Surrogate-model predictions

ML-predicted r²SCAN+rVV10 run on PtSi(011) grown on Sr₂B₂O₅(101) (remark: this method failed a lab check: work of separation) finished: work of separation = 1.2 J/m²